BaAu2In2 in Pnma by ML-r2SCAN meta-GGA => formation enthalpy -0.65 eV/atom
NbV2Se4S2 in P3m1 by ML-r²SCAN+rVV10 => formation enthalpy -0.94 eV/atom
cubic Ge7SiF32 in I-43m, no. 217 by ML-r²SCAN0 => formation enthalpy -2.74 eV/atom
orthorhombic Rb2YNpTe4 in Pccn, no. 56 by ML-r²SCAN+rVV10 => formation enthalpy -1.54 eV/atom
monoclinic Gd2Co(WO4)2·6H2O in P21/c, no. 14 by ML-r²SCAN+U => formation enthalpy -1.79 eV/atom
hexagonal Mn6CoIr in P-6m2, no. 187 by ML-r2SCAN meta-GGA => formation enthalpy -0.14 eV/atom
Sr2Al4Ge5O18 in Cccm by ML-r2SCAN meta-GGA => formation enthalpy -2.60 eV/atom
Hf3CuPt2ZnAl2 in Amm2 by ML-r2SCAN meta-GGA => formation enthalpy -0.83 eV/atom
rhombohedral Cs3Rb2Li5Hg5Te4S6 in R3m, no. 160 by ML-r²SCAN+rVV10 => formation enthalpy -0.99 eV/atom
monoclinic ZrTi7Mn3Ru3 in C2/m, no. 12 by ML-r2SCAN meta-GGA => formation enthalpy -0.37 eV/atom
monoclinic CaCuSnS2 in Pm, no. 6 by ML-r2SCAN meta-GGA => formation enthalpy -1.09 eV/atom
tetragonal Co3Ni2 in I4/mmm, no. 139 by ML-r2SCAN meta-GGA => formation enthalpy 0.00 eV/atom
La3ZrAs4 in Cmmm by ML-r²SCAN+rVV10 => formation enthalpy -1.67 eV/atom
rhombohedral NiScO2 in R-3m, no. 166 by ML-r²SCAN+U => formation enthalpy -2.49 eV/atom
tetragonal FrLiCdO2 in I-4m2, no. 119 by ML-r²SCAN+rVV10 => formation enthalpy -1.49 eV/atom
tetragonal BaRh5BiP2 in P4/mmm, no. 123 by ML-r2SCAN meta-GGA => formation enthalpy -0.66 eV/atom